Within ML-r²SCAN, monoclinic Ba3PdAs (P2_1/c) is found to have a mass per unit volume of 5.35 g cm⁻³.
MgIn5Sn4 (P4/mmm) was studied in ML-r²SCAN, where its mass per unit volume equals 6.75 g cm⁻³.
Within ML-r²SCAN, Ti5Nb3O (I4/m) is found to have a mass per unit volume of 6.24 g cm⁻³.
monoclinic Mn3Pd4Au2 (C2/m) was studied in ML-r²SCAN, where its mass per unit volume equals 11.8 g cm⁻³.
monoclinic FrCsRbCu2F7 (C2/m) was studied in ML-r²SCAN, where its mass per unit volume equals 5.30 g cm⁻³.
triclinic Sr3MnB2S7 (P-1) was studied in ML-rev-vdW-DF2, where its mass per unit volume equals 3.33 g cm⁻³.
tetragonal BaTa2Pb3O9 (I4/mcm) was studied in ML-r²SCAN, where its mass per unit volume equals 9.5 g cm⁻³.
Within ML-r²SCAN, trigonal ZnAlAsS (P3m1) is found to have a mass per unit volume of 3.88 g cm⁻³.
Within ML-r2SCAN+rVV10, monoclinic Hf2TiSe4 (C2/m) is found to have a mass per unit volume of 8.08 g cm⁻³.
LaFe2O4 (Fd-3m) was studied in ML-r²SCAN, where its mass per unit volume equals 5.69 g cm⁻³.
orthorhombic Ba5Na2Cl2 (Cmce) was studied in ML-r2SCAN+rVV10, where its mass per unit volume equals 3.24 g cm⁻³.
tetragonal La4CoFeTi2Ge2N6 (P-4m2) was studied in ML-PBEsol, where its mass per unit volume equals 6.89 g cm⁻³.